# Learned estimates of DFT results for possibly hypothetical materials (not simulated directly)

When the V(Ir)^{0} defect in ZrZnP4Ir4Ru3 (#59) (Ir-rich) is calculated with ML-DFT (r2SCAN), the formation energy is 0.59 eV.

We ran ML-DFT (r2SCAN) on a neutral N vacancy in V4ZnN3 (P63/mmc) (N-rich) and found that its formation energy is 2.07 eV.

When the V(Nb)^{0} defect in Hf3ZrNb2Al2 (#187) (Nb-rich) is calculated with ML-DFT (r2SCAN), the formation energy is 2.04 eV.

When a neutral W vacancy in WPt6In (P4/mmm) (W-rich) is calculated with ML-DFT (r2SCAN), the formation energy is -0.21 eV.

When the V(Fe)^{0} defect in Cu3FeS4 (#215) (Fe-rich) is calculated with ML-r²SCAN+rVV10, the formation energy is 3.52 eV.

We ran ML-DFT (r2SCAN) on a neutral O vacancy in NaSr7Ru2O12 (R32) (O-rich) and found that its formation energy is 4.20 eV.

When the V(Cd)^{0} defect in Ti2CdB2 (#187) (Cd-rich) is calculated with ML-DFT (r2SCAN), the formation energy is 1.56 eV.

We ran ML-DFT (r2SCAN) on the V(Sn)^{0} defect in In2Sn3Ir3Rh2 (#221) (Sn-rich) and found that its formation energy is 0.93 eV.